Values estimated by a neural network for known or invented materials (not first-principles results)

[ML-HSE] As2TeS6 (space group C2/m): predicted band gap with spin-orbit coupling = 0.35 eV
[ML-r2SCAN+rVV10 shifted to the HSE06 gap] C6H4Br2N2O (space group C2/c): refractive index at 589 nm = 1.91